At the ML-r2SCAN level, KCaLa2Al2Rh2 in P3m1 shows a R at λ = 550 nm of 48.4 %.

According to ML-r2SCAN, Hf₃SiC₂ in P6₃/mmc, hexagonal has a R at λ = 550 nm of 52.9 %.

According to ML-r2SCAN, ScCo5B2 in Immm has a R at λ = 550 nm of 57.7 %.

According to ML-r2SCAN, Ca2HfSn in P4/mmm has a R at λ = 550 nm of 49.4 %.

At the ML-r2SCAN level, La4C2SbTe in P-6m2 shows a R at λ = 550 nm of 35.0 %.

At the ML-r2SCAN level, Ti₆Al₃Zn₄Ag₃Ru₆ in Imm2, orthorhombic shows a R at λ = 550 nm of 55.2 %.

According to ML-r2SCAN, BiYb₂SnCd₈ in P-3m1, trigonal has a R at λ = 550 nm of 65.2 %.

At the ML-r2SCAN level, Hf₃PdZn₃ in C2/m, monoclinic shows a R at λ = 550 nm of 52.0 %.

At the ML-r2SCAN level, Ba14Ca2Zn3Ni in Cm shows a R at λ = 550 nm of 56.3 %.

At the ML-r2SCAN level, MgHf2 in I4/mmm shows a R at λ = 550 nm of 56.8 %.

According to ML-r2SCAN, Mg₂Pt₄B in Cmmm, orthorhombic has a R at λ = 550 nm of 59.3 %.

At the ML-r2SCAN level, Sr₂MnIn₂As₃Pt₉ in R3m, rhombohedral shows a R at λ = 550 nm of 54.1 %.

According to ML-r2SCAN, SrInBi3Au in Immm has a R at λ = 550 nm of 63.8 %.

According to ML-r2SCAN, La2Ga5Ni2Se5 in Pmmm has a R at λ = 550 nm of 40.8 %.

At the ML-r2SCAN level, USc5C5 in C2/m shows a R at λ = 550 nm of 41.3 %.

According to ML-r2SCAN, Mg₄Fe₃Co in Pmmm, orthorhombic has a R at λ = 550 nm of 58.1 %.